# Values estimated by a neural network for real and hypothetical materials (not first-principles results)

Al0.52Si0.43La0.05OxNy glass (N/(N+O) = 0.15) | ML-DFT (r2SCAN) (remark: a learned potential made the glass) | estimated gap with tail states 3.51 eV